Mo1 Ta1 V1 in No. 221 by ML-r2SCAN meta-GGA → formation enthalpy -0.1 eV per atom